According to ML-r²SCAN+rVV10, CaPtO₃(010) deposited on SrO(100) has a d_min (film–substrate) of 2.3 Å.
According to ML-r²SCAN+rVV10, W₅Si₃(101) deposited on Si(110), lattice match 4 has a d_min (film–substrate) of 2.4 Å.
According to ML-r²SCAN+rVV10, FeNi(101) deposited on MgSb₂O₆(001), lattice match 2 has a d_min (film–substrate) of 1.9 Å.
According to ML-r²SCAN+rVV10, Ca₃AsN(100) deposited on BaS(100) has a d_min (film–substrate) of 2.7 Å.
At the ML-r²SCAN+rVV10 level, Pt(111) deposited on trigonal La₂O₃(0001) shows a d_min (film–substrate) of 2.1 Å.
According to ML-r²SCAN+rVV10, ErSb(100) deposited on Ge₂Sb₂Te₅(0001) has a d_min (film–substrate) of 3.3 Å.
At the ML-r²SCAN+rVV10 level, Nb₃B₄(101) deposited on WN(101̄0) shows a d_min (film–substrate) of 1.9 Å.
At the ML-r²SCAN+rVV10 level, CdSiAs₂(110) deposited on CoGa(110) shows a d_min (film–substrate) of 2.3 Å.
At the ML-r²SCAN+rVV10 level, cubic C(111) deposited on TaON(100) shows a d_min (film–substrate) of 1.5 Å.
At the ML-r²SCAN+rVV10 level, Ga₂Te₅(121) deposited on rhombohedral InSe(0001) shows a d_min (film–substrate) of 3.6 Å.
According to ML-r²SCAN+rVV10, LuNbO₄(110) deposited on PbCl₂(001) has a d_min (film–substrate) of 2.4 Å.
According to ML-r²SCAN+rVV10, Fm-3m LaS(100) on F-43m TiCoSb(100) has a d_min (film–substrate) of 2.3 Å.
According to ML-r²SCAN+rVV10, Ta₂GaC(0001) deposited on Hf₅Al₃N(101̄0) has a d_min (film–substrate) of 2.6 Å.
According to ML-r²SCAN+rVV10, LaTaO₄(100) deposited on Ti₂AlC(0001) has a d_min (film–substrate) of 2.0 Å.
At the ML-r²SCAN+rVV10 level, Pm-3n Nb3Au(100) on F-43m AlSb(110) shows a d_min (film–substrate) of 2.6 Å.
According to ML-r²SCAN+rVV10, MnGa(001) deposited on GaAs(110) has a d_min (film–substrate) of 2.5 Å.